ML estimates (not simulated directly).

ML-r2SCAN run on MnGdCr4S8 [F-43m] finished: Debye temperature ΘD based on the mean phonon frequency ⟨ω⟩ = 443 K
ML-r2SCAN run on Y4Cu2RhSN4F5 [P3m1] finished: Debye temperature ΘD based on the mean phonon frequency ⟨ω⟩ = 545 K
ML-r2SCAN+U run on monoclinic CoSrP₂O₇ [#14] finished: Debye temperature ΘD based on the mean phonon frequency ⟨ω⟩ = 911 K
ML-r2SCAN run on tetragonal GaMnSi [#107] finished: Debye temperature ΘD based on the mean phonon frequency ⟨ω⟩ = 502 K